Mg(0001) [P63/mmc]/ZnCl2(010) [Pna21] stack by ML-r2SCAN+rVV10 (remark: this method failed a lab check) => work of separation 0.66 J m-2
ZnF2(100) [P42/mnm]/ZrIr3(100) [Pm-3m] stack by ML-r2SCAN+rVV10 (remark: this method failed a lab check) => work of separation 2.16 J m-2
InSe(0001) [P63/mmc]/NbIr3(100) [Pm-3m] stack by ML-r2SCAN+rVV10 (remark: this method failed a lab check) => work of separation 1.84 J m-2
BeF2(10-11) [P3121]/AgAlS2(101) [I-42d] stack by ML-r2SCAN+rVV10 (remark: this method failed a lab check) => work of separation 0.98 J m-2